Estimates from a network trained on simulations for materials that may not exist (not simulated directly)

amorphous B–Al–O–N (22.2 at.% B, 18.9 at.% Al, 52.9 at.% O and 5.9 at.% N) by ML-r2SCAN with HSE06's shift (remark: a learned potential made the glass; this method failed a lab check) -> estimated Tauc gap 6.1 eV
Pt(111)/Sr$_2$TiO$_4$(001) (K2NiF4 structure) by ML-r2SCAN+rVV10 (remark: this method failed a lab check) -> work of separation 1.2 J/m²
Si0.8125Ge0.1875/Zn0.375Cd0.625S0.625Se0.375 on Ge(110) by ML-HSE06 + SOC (remark: this method failed a lab check) -> electron barrier from the first layer into the second -0.2 eV
a-Al$_2$O$_3$ covered by crystalline Ru$_3$Nb by ML-r²SCAN (remark: a learned potential made the glass) -> unrelaxed work of separation 2.3 J/m²